At the ML-r2SCAN+U shifted to the HSE06 gap level, Mn2Ti3Sb(AgO4)6 (P1) shows a refractive index n (λ = 589 nm) of 3.22. According to ML-HSE, ZnAlNOF6 (P-1) has a predicted direct band gap of 4.37 eV. According to ML-r2SCAN+rVV10, KNaMoSe4 (P21/m) has a VB1–VB2 splitting of 0.040 eV. At the ML-r²SCAN level, La2CuGe2 (C2/m) shows an imaginary part of the interband dielectric function at 2 eV of 18.6. According to ML-r²SCAN, Pd3Cu2Ge2 (Immm) has a maximum plasma energy ħω_p of 6.14 eV. According to ML-r2SCAN+rVV10, GeSbAs (Pm) (at 300 kelvin) has a median mean free path Λ of thermal energy carriers of 67 nm. According to ML-r²SCAN, Cu17In2 (R-3m) has a transverse acoustic velocity of 2.15 km s⁻¹. According to ML-r2SCAN+rVV10, Np2TiTe4 (C2/m) has a 11 component of the elastic stiffness tensor in Voigt notation of 81 GPa. At the ML-r2SCAN shifted to the HSE06 gap level, La3Al5SnO14 (P321) shows a refractive index n (λ = 589 nm) of 1.84. According to ML-r2SCANh, Cr7CaAgTa7O32 (P1) has a crystallographic density Dx of 7.13 g/cm3. At the ML-r2SCAN+SOC level, Rb3KPbO4 (P21/c) shows a spin-splitting parameter α of the conduction band of 0.0000 eV Å. At the ML-r²SCAN level, LaGd7O12 (C2) shows a 44 component of the elastic stiffness tensor in Voigt notation of 62.0 GPa.